{"compound": "CaThIrO5", "space_group": "C2/c", "method": "ML-r2SCAN", "average electron effective mass [m_e]": 3.1}
{"compound": "Cu3TaS4", "space_group": "P-43m", "system": "(1 1 0)-oriented surface, from the bulk band edges", "method": "ML-HSE06", "E_vac − E_VBM [eV]": 5.46}
{"compound": "non-crystalline Si0.22Te0.11Se0.11H0.56", "method": "ML-r2SCAN+rVV10", "remark": "a learned potential made the glass", "elastic modulus [GPa]": 27.0}
{"compound": "Ti4NbMn", "space_group": "C2/m", "system": "(0 0 1)-oriented surface", "method": "ML-RPBE", "RPBE ΔE_ads(*C) [eV]": 0.03}
{"compound": "ZnCdSe (68.75% Zn)–Zn0.875Cd0.125S0.75Te0.25 heterointerface, coherently strained to (110)-oriented GaAs", "method": "ML-HSE06+SOC", "remark": "this method failed a lab check", "electron barrier from Zn0.6875Cd0.3125Se into Zn0.875Cd0.125S0.75Te0.25 [eV]": 0.17}
{"compound": "Lu3MoS3O4", "space_group": "P2", "system": "Cl on O's site", "method": "ML-r2SCAN+rVV10 with HSE06 band edges", "remark": "further charges may be stable", "(+/0) CTL above the VBM [eV]": 1.12}
{"compound": "Sb4Cu", "space_group": "Pm-3m", "method": "ML-r2SCAN", "plasma frequency [eV]": 8.69}
{"compound": "La4Mg3Fe", "space_group": "R-3m", "method": "ML-r2SCAN", "plasma frequency [eV]": 2.65}